At the ML-HSE06+D3 level, HScTeO5 (P21/c) shows an estimated band gap of 4.71 eV.
According to ML-HSE06, C16H14F3NO3 (#2) has an estimated band gap of 3.94 eV.
According to ML-HSE06, the lead phosphide PbP53 (#216) has an estimated band gap of 0.00 eV.
According to ML-HSE06, the sodium potassium palladium fluoride Na2KPdF6 (#87) has an estimated band gap of 2.96 eV.
According to ML-HSE06, In32P31I (#215) has an estimated band gap of 0.92 eV.
At the ML-DD-r²SCANH with spin-orbit coupling level, the holmium tungsten oxide Ho2WO6 (#13) (remark: 4f levels left out) shows an estimated band gap of 5.49 eV.
At the ML-HSEsol level, the cobalt uranium oxide Co2UO5 (#14) shows an estimated band gap of 2.87 eV.
According to ML-HSEsol, RbNa3TiO4 (P-43m) has an estimated band gap of 5.07 eV.
According to ML-HSE06, BiAmV2O8 (I-4m2) has an estimated band gap of 2.95 eV.
According to ML-HSE06, ZnPdCu2H4 (I-42m) has an estimated band gap of 0.00 eV.
According to ML-HSE06, the lanthanum palladium oxide La3PdO6 (#2) has an estimated band gap of 2.03 eV.
At the ML-HSE06 level, lithium uranate (Li2UO4) (#10) shows an estimated band gap of 3.71 eV.